Surrogate-model predictions

According to estimated HSE06, the oxygen vacancy paired with interstitial lithium in HfO2 [Pca21] (remark: shallow levels aren't counted) has a 0/-1 level relative to the VBM of 4.96 eV.

According to ML-HSE06, the 1NN complex of F occupying one Si site with one Be atom in place of a host Si atom in 4H-SiC (remark: shallow levels aren't counted) has a 0/-1 thermodynamic level (from VBM) of 1.47 eV.